# Neural-network predictions for real and hypothetical materials (not calculations)

| Formula | Space group | System | Method | IP [eV] |
|---|---|---|---|---|
| Mn3Hg2Bi3Te4S4 (130) surface | Cmcm | - | ML-r2SCAN+rVV10 | 4.84 |
| CaIn2Ge4O12 (001) surface | Cmme | - | ML-r2SCAN meta-GGA | 5.94 |
| ordered SrTe0.75Se0.25 (11-2) surface | P2/c | - | ML-r2SCAN+rVV10 | 4.71 |
| Li4CrGeO6 (210) surface | C2 | - | ML-r2SCAN meta-GGA | 5.05 |
| Na4Zr5O12 (10-12) surface | P-3m1 | - | ML-r2SCAN+rVV10 | 5.28 |
| CuMg2InSe4 (110) surface | Pmn21 | - | ML-r2SCAN meta-GGA | 5.41 |
| Ca3AlInAs2O11 (010) surface | P21/c | - | ML-r2SCAN meta-GGA | 6.65 |
| Zn11Cd8Se14S5 | R-3m | (0001) surface | ML-r2SCAN+rVV10 | 5.97 |